Estimated by a model fitted to DFT

With estimated r²SCAN+rVV10, we obtain for bismuth (0001) on lithium oxide (111) (remark: this method failed a lab check: a work of adhesion's change between two substrates) an interfacial cleavage energy of 0.27 J/m².

Calculations on P3̄m1 Sb₂Te (0001)/Pm3̄m HoRh (111) with estimated r²SCAN+rVV10 yield a work of separation (WoS) of 2.24 J/m².

Calculations on P3̄m1 Co₂AlSi₂ (011̄1)/Pa3̄ copper disulfide (100) with estimated r²SCAN+rVV10 yield a work of separation (WoS) of 1.53 J/m².

With estimated r²SCAN+rVV10, we obtain for P3̄m1 SrZn₂As₂ (101̄1)/Pnma calcium orthogermanate (100) a work of separation (WoS) of 0.78 J/m².

Calculations on P3̄m1 tantalum hemicarbide (0001)/F4̄3m aluminum antimonide (110) with estimated r²SCAN+rVV10 (remark: this method failed a lab check: work of separation) yield a work of separation (WoS) of 2.59 J/m².

Calculations on R3̄m strontium nitride iodide (112̄0)/Fm3̄m calcium fluoride (111) with estimated r²SCAN+rVV10 yield a work of separation (WoS) of 0.45 J/m².

With estimated r²SCAN+rVV10, we obtain for P63/mmc Be(0001) on F-43m CuCl(110) (remark: this method failed a lab check: work of separation) a work of separation (WoS) of 1.03 J/m².

With estimated r²SCAN+rVV10, we obtain for P4/mmm TiAlN₂ (001) [rock salt (100)]/F4̄3m indium phosphide (100) (remark: this method failed a lab check: work of separation) a work of separation (WoS) of 1.56 J/m².

With estimated r²SCAN+rVV10, we obtain for Cmcm YGe₃ (001)/P4₂/nmc hafnium oxide (100) (remark: this method failed a lab check: work of separation) a work of separation (WoS) of 1.06 J/m².

With estimated r²SCAN+rVV10, we obtain for Pm3̄m HfRu (100)/R3̄m potassium bismuth sulfide (112̄0) (remark: this method failed a lab check: work of separation) a work of separation (WoS) of 2.45 J/m².

With estimated r²SCAN+rVV10, we obtain for Os(0001) on Mo-ended MoB2(0001) (rhombohedral MoB2 structure) (remark: this method has passed no lab check, and failed one on pairs that react) an interfacial cleavage energy of 5.66 J/m².

With estimated r²SCAN+rVV10, we obtain for Fd-3m Bi2Ru2O7(100) on Pm-3m Ni3Ge(110) a work of separation (WoS) of 2.45 J/m².

With estimated r²SCAN+rVV10, we obtain for Fm-3m ThGe(100) on P63/mmc GaS(0001) (remark: this method failed a lab check: work of separation) a work of separation (WoS) of 0.46 J/m².

Calculations on Pnma cobalt monoboride (210)/I4₁/amd BaCu₂O₂ (001) with estimated r²SCAN+rVV10 (remark: this method failed a lab check: work of separation) yield a work of separation (WoS) of 1.45 J/m².

With estimated r²SCAN+rVV10, we obtain for Fm3̄m hafnium carbide (100)/R3̄c lanthanum aluminate (011̄2) (remark: this method failed a lab check: work of separation) a work of separation (WoS) of 1.14 J/m².

Calculations on Im3̄m molybdenum (100)/C2/m barium bismuthate (001) with estimated r²SCAN+rVV10 (remark: this method failed a lab check: work of separation) yield a work of separation (WoS) of 3.32 J/m².